All values below are estimates from a machine-learned model of what the named method would give, not calculations or measurements. Some random noise has been added.

Question: For the defect in silicon made by adding the Cu_i defect to a single S4V defect, what is the interstitial binding energy (relative to the existing neutral cluster and a distant neutral interstitial, positive if bound) in ML-HSE06? Answer: 1.1 eV.
For the total binding energy (fully separated minus clustered, neutral charge states throughout) for a dopant-vacancy complex of composition CZn3V in Ge, the ML-HSE06 value is 3.0 eV.
In the case of a cluster of two Be substituted next to a vacancy in Ge after capturing interstitial C, the interstitial detachment energy (cost of moving the added interstitial far from the cluster, all species neutral) from ML-HSE06 is about 4.5 eV.
We consider a complex of one vacancy and one Te and three N on adjoining lattice sites in Si, for which the ML-HSE06 vacancy-dopant cluster binding energy (amount by which the neutral cluster lies below all its isolated neutral parts) is about 10.7 eV.
In the ML-HSE06 description of a vacancy whose nearest neighbours include one Ga and one In in silicon, the overall cluster binding energy (all species neutral, positive when more stable than the fully separated parts) is 3.73 eV.
